Machine-learning estimates, not calculations

monoclinic HfZrO4 (space group Pc, #7), Te-on-O substitution next to an Y-on-Zr substitution, an ordered alloy by ML-HSE06 → binding energy (energy released on pairing) for (Te_O–Y_Zr)^3+ formed from Te_O^4+ + Y_Zr^- 1 eV
ZnTe, tellurium divacancy by ML-predicted HSE06 (remark: shallow levels aren't counted) → transition level ε(4+/2+) measured from the VBM 0.31 eV